Estimates, from a fitted model

Here we consider GaAgSn₃Se₂S₆, which has an ML-estimated elastic stiffness constant C12 of 17.6 GPa.